According to ML-r2SCAN meta-GGA, LaNi₂Ga₃ (space group Cmcm) has a R at λ = 650 nm of 53.9 %.
According to ML-r2SCAN meta-GGA, Yb₂Eu₅Zr₃S₁₅ (space group I222) has a R at λ = 650 nm of 22.1 %.
According to ML-r2SCAN meta-GGA, Ag₃Au₂Zn₄ (space group C2/m) has a R at λ = 650 nm of 84.9 %.
At the ML-r2SCAN meta-GGA level, Sm₅Tm₅Zn₃Pt₃ (space group I4mm) shows a R at λ = 650 nm of 57.6 %.
At the ML-r2SCAN meta-GGA level, Sc₂PdPt₅Au₅ (space group Pmmm) shows a R at λ = 650 nm of 59.0 %.
At the ML-r2SCAN meta-GGA level, Sr₄SbP₂ (space group I4̄2d) shows a R at λ = 650 nm of 16.4 %.
At the ML-r²SCAN+rVV10 level, V3MoSe8 (space group Pm) shows a R at λ = 650 nm of 40.1 %.
At the ML-r2SCAN meta-GGA level, KNi₂Pd₂ (space group I4/mmm) shows a R at λ = 650 nm of 57.6 %.
At the ML-r2SCAN meta-GGA level, PVMn2 (space group P4/mmm) shows a R at λ = 650 nm of 56.1 %.
According to ML-r2SCAN meta-GGA, Th₂Pt₂Au (space group P4/mbm) has a R at λ = 650 nm of 55.9 %.
According to ML-r²SCAN+rVV10, Ge₃Mn₂ (space group R3̄m) has a R at λ = 650 nm of 57.5 %.
According to ML-r2SCAN meta-GGA, TbZn₄Pd (space group F4̄3m) has a R at λ = 650 nm of 64.6 %.
According to ML-r2SCAN meta-GGA, Cu₁₆Ni₆PdPt₃ (space group R3̄m) has a R at λ = 650 nm of 66.6 %.
At the ML-r2SCAN meta-GGA level, CaRu₆P₂ (space group P4/n) shows a R at λ = 650 nm of 60.9 %.
According to ML-r2SCAN meta-GGA, Hf3Pd4Al (space group P4/mmm) has a R at λ = 650 nm of 57.5 %.
According to ML-r2SCAN meta-GGA, Sr₆AlZn₂In₆Pt₃ (space group P4mm) has a R at λ = 650 nm of 62.4 %.